# Predictions of a model fitted to DFT (not first-principles results)

| Compound | Space group | Functional | Drude plasma energy ħΩ_p [eV] |
|---|---|---|---|
| orthorhombic ZrTaCo2 | Amm2, orthorhombic | ML-r²SCAN | 3.01 |